Approximate values from a learned model for known or invented materials (not first-principles results).

compound & symmetry & case & method & remark & result \\
\hline
europium ruthenium oxide Eu$_3$Ru$_2$O$_5$ & #71 & - & ML-r2SCAN & - & bulk modulus K 147 GPa \\
NaCl$_3$ (sodium trichloride) & #62 & - & ML-r2SCAN+rVV10 & - & electron band mass 4.4 m_e \\
cobalt chromium selenide CoCr$_2$Se$_4$ & #12 & - & ML-r2SCAN & - & G 41.5 GPa \\
δ-NbN (100)/RuSi (110) & - & - & ML-r2SCAN+rVV10 & this method failed a lab check & work of separation 2.47 J/m² \\
gadolinium zinc aluminum oxide Gd$_3$ZnAlO$_7$ & #173 & - & ML-r2SCAN & - & electron band mass 0.61 m_e \\
copper rhenium boride CuReB & #63 & - & ML-r2SCAN & - & estimated energy band gap 0.00 eV \\
amorphous Cu61W26Si13 & - & - & ML-r2SCAN & a learned potential made the glass; the modulus is about 15% above a fully relaxed glass's & Young's modulus of elasticity 132 GPa \\
Tl (10-10)/MoTe$_2$ monolayer junction & - & - & ML-r2SCAN+rVV10 & - & unrelaxed interfacial cleavage energy 0.43 J/m² \\
Sr0.5Ca0.5SnO3/SrZrO3 on BaZrO3(001) & - & - & an ML model of a dielectric-dependent hybrid with spin–orbit coupling & this method failed a lab check & CBM of SrZrO$_3$ relative to Sr$_{0.5}$Ca$_{0.5}$SnO$_3$ 1.99 eV \\
KNbO$_3$–PbSnO$_3$ heterointerface, pseudomorphic on BaSnO$_3$(001) & - & - & an ML model of a dielectric-dependent hybrid with spin–orbit coupling & this method failed a lab check & CBM of PbSnO$_3$ relative to KNbO$_3$ 0.51 eV \\
A15 tungsten & - & isolated Pt solute atom & ML-r2SCAN & - & solution energy relative to the elemental solute -0.06 eV \\
Sr5Ge3Zn4 & P4/mbm & Zn migration by the vacancy mechanism, path: the easiest & ML-r2SCAN on a learned potential's paths & - & E$_m$ 1.11 eV \\
film of VNi$_2$Ga on InAs (110) & - & - & ML-r2SCAN with HSE06 band edges & this method failed a lab check & electron Schottky barrier -0.57 eV \\
Sr4Co3O10 & P21/c & - & ML-r2SCAN & - & static dielectric constant 20.0 \\
Y7Ga2Te2 & Imm2 & neutral Ga vacancy, Ga-rich & ML-r2SCAN+rVV10 & - & formation energy E$_f$ 2.64 eV \\
NbHfNa$_3$Si$_3$O$_{12}$ & #9 & (13-3)-oriented surface & ML-r2SCAN & - & valence band maximum below the vacuum level 5.87 eV \\